Compound	Symmetry	System	Functional	Remark	Ionisation energy [eV]
InDyF6 (indium dysprosium fluoride)	R-3	(21-34) surface plane	ML-r2SCAN meta-GGA	4f levels left out	9.03